ML estimates (not simulated directly):

C10H11N3O3 (space group Cc, #9)
functional: ML-r²SCAN+rVV10
energy distance from the lowest conduction band to the next: 0.0 eV

Ti4Li12Na3TlO16 (space group I4/m, #87)
functional: ML-DFT (r2SCAN)
highest polar LO phonon frequency: 806 1/cm

KNaCa2I6 (space group R3)
functional: ML-r²SCAN+rVV10
effective hole mass for density of states calculations: 6 m_0

(11-1)-oriented FeRb3S3 surface (space group C2/m, #12)
functional: ML-r²SCAN+U
direction-averaged surface stress (tensile positive): 0.2 N/m